Rough figures, taken from calculations and perturbed at random.

As for the AlGaAs (43.75% Al)–Ge heterointerface, coherently strained to (110)-oriented Ge (remark: this method failed a lab check: barrier for electrons), the electron barrier from the first layer into the second with approximate HSE06 with spin–orbit coupling comes out at about -0.68 eV.
Next is the InAsP (62.5% P)–InAlAs (50% In) heterointerface, coherently strained to (001)-oriented InP, where approximate HSE06 with spin–orbit coupling puts the electron barrier from the first layer into the second at about 0.52 eV.
Method: approximate HSE06 with spin–orbit coupling; property: electron barrier from the first layer into the second; structure: Si0.5625Ge0.4375/Si on Si0.75Ge0.25(110); value: -0.25 eV.
Approximate HSE06 with spin–orbit coupling puts the electron barrier from the first layer into the second for the AlGaP (81.25% Al)–AlAsP (93.75% P) heterointerface, coherently strained to (110)-oriented AlAs0.0625P0.9375 at -0.2 eV.
The electron barrier from the first layer into the second that approximate HSE06 with spin–orbit coupling assigns to the InGaP (43.75% In)–AlGaAs (37.5% Al) heterointerface, coherently strained to (001)-oriented GaAs is 0.1 eV.
The entry for the ZnSe–Hg0.3125Zn0.6875S0.5625Se0.4375 heterointerface, coherently strained to (110)-oriented GaAs records the approximate HSE06 with spin–orbit coupling electron barrier from the first layer into the second as about -0.62 eV.
The electron barrier from the first layer into the second obtained with approximate HSE06 with spin–orbit coupling for the AlGaSb (87.5% Al)–InAs heterointerface, coherently strained to (001)-oriented InAs is -1.4 eV.
